A fitted model's guesses for known or invented materials

Al2CuY2 in P4/mbm; ML-r²SCAN; solar absorptance at zero transmittance 44.5 %
Bi2HTi in Cm; ML-r²SCAN; solar absorptance at zero transmittance 41.3 %